ML estimates for known or invented materials (not first-principles results)

NiThS2 (space group P21/c), (001) surface, from the bulk band edges by ML-r2SCAN meta-GGA => valence band maximum below the vacuum level 4.36 eV
BeSeO4 (beryllium selenate) (space group Pnma), (210) face, from the bulk band edges by ML-HSE06 hybrid DFT => valence band maximum below the vacuum level 10.26 eV
MgMoO4 (magnesium molybdate) (space group I4_1/amd), (100) face, from the bulk band edges by ML-r2SCAN meta-GGA => valence band maximum below the vacuum level 8.58 eV
gadolinium lutetium scandium nitride (GdLuScN3) (space group Immm), (101) face, from the bulk band edges by ML-r2SCAN meta-GGA => valence band maximum below the vacuum level 2.93 eV
niobium selenide (Nb2Se9) (space group P-1), (01-1) face, from the bulk band edges by ML-r²SCAN+rVV10 => valence band maximum below the vacuum level 5.01 eV
(010) Ca7TaSi2N9 surface (space group P2_1/m), from the bulk band edges by ML-r2SCAN meta-GGA => valence band maximum below the vacuum level 2.73 eV
(100) SrCaZnAsP surface (space group Cmc2_1), from the bulk band edges by ML-HSE06 hybrid DFT => valence band maximum below the vacuum level 4.01 eV
(010) Ra4FeSbO8 surface (space group Cmmm), from the bulk band edges by ML-r²SCAN+U => valence band maximum below the vacuum level 3.11 eV